In place of calculations or measurements, all entries below give a machine-learned model's estimate of what the named method would yield. Some random noise has been added.

As for a single S atom replacing Si at the junction of LaZn4 and Si(001) (remark: an idealized interface), the minimum segregation energy (interface minus semiconductor interior, at the most favourable site) with ML-estimated r2SCAN comes out at about -3.20 eV.
ML-estimated HSE06 pair binding energy (energy of the isolated neutral defects minus that of the neutral pair) for a pair of adjacent defects in Si comprising a substitutional H atom and a substitutional Ni atom: 1.5 eV.
When an extra Li atom between lattice sites held at the vacancy-centred N3V cluster in germanium is treated with ML-estimated HSE06, the capture energy (drop in energy on adding one neutral interstitial to the neutral cluster) is 2.25 eV.
Method: ML-estimated r2SCAN; property: relaxed work of adhesion; structure: an interface holding an amount of Cl equivalent to 0.80 ML between Ag(111) and Mn5Si3-type Ti5Si3(10-10) (remark: not checked against measurements); value: about 0.7 J/m2.
Within ML-estimated r2SCAN+rVV10, the relaxed work of separation (impurity left on the energetically preferred surface) for the Co(0001)-on-quartz-type SiO2(0001) interface carrying Mn at an areal density of 3.2 nm^-2 (remark: this method failed a lab check: a work of adhesion's change between two substrates) comes to about 0.4 J/m².
In the ML-estimated HSE06 description of Br on the Si sublattice in the first coordination shell of substitutional Mn on the Si site in silicon (remark: all defects neutral), the pair binding energy is about 1.8 eV.
System: the Cr(110)/Zr-ended SrZrO3(101) (orthorhombic perovskite structure) boundary decorated with Mg at a coverage of 0.17 ML (remark: not checked against measurements); functional: ML-estimated r2SCAN; relaxed interfacial work of separation: about 1.7 J/m².
Note that the ML-estimated HSE06 defect binding energy (pair and separate parts all uncharged, positive means bound) for Re occupying one Ge site and a single vanadium interstitial side by side in Ge is 2.3 eV.
Density functional theory with ML-estimated r2SCAN puts the impurity-modified work of separation for the CuAu(101)/Zr-ended ZrB2(0001) (aluminium diboride structure) interface after the addition of N at 11.5 atoms per nm² (remark: not checked against measurements) at 1.4 J/m2.
Checked the ML-estimated HSE06 pair binding strength (energy by which the neutral pair lies below its separate neutral constituents) for the first-neighbour pair formed by a single N atom replacing O and one Ag atom in an interstitial position in hexagonal La2O3 and got 3.7 eV.
For a single H atom replacing Si next to one Au atom in an interstitial position in SiGe, the binding energy (energy released when two neutral defects form a neutral pair) expected from ML-estimated HSE06 is 3.4 eV.
The ML-estimated r2SCAN functional places the minimum segregation energy (interface minus semiconductor interior, at the most favourable site) for substitutional C sitting between the Ti2Ga3 (relaxed from COD 1522704) film and the Si(001) surface (remark: an idealized interface) at -0.5 eV.
Going by ML-estimated r2SCAN, the relaxed work of separation for Au(111) in contact with LiNbO3(11-20) (lithium niobate structure) across an interface containing Zr at 11.0 atoms per nm² (remark: not checked against measurements) should be 2.0 J/m².
Method: ML-estimated r2SCAN+rVV10; property: relaxed adhesion energy (work per area to split the interface, minimized over which surface keeps the impurity); structure: Sn(100) on W-ended WC(0001) (tungsten carbide structure) with 4.6 S atoms per square nanometre between them (remark: this method has passed no lab check, and failed one on pairs that react); value: 1.16 J/m².
In the case of one C atom in an interstitial position at the interface that Si(111) forms with Y2In (remark: an idealized interface), the bulk-to-interface segregation energy from ML-estimated r2SCAN is -3.66 eV.
The binding energy that ML-estimated HSE06 assigns to substitutional H on the As site with one Re atom in place of a host B atom as its nearest neighbour in zinc-blende BAs (remark: all defects neutral) is 2.96 eV.
Checked the ML-estimated r2SCAN+rVV10 interfacial work of separation (both surfaces relaxed, impurity retained by the one that binds it more strongly) for a layer of In(101) on a substrate of YF3(111) (β-YF3 structure) with S at a coverage of 0.92 ML sandwiched between them (remark: this method failed a lab check: a work of adhesion's change between two substrates) and got about 0.5 J/m2.
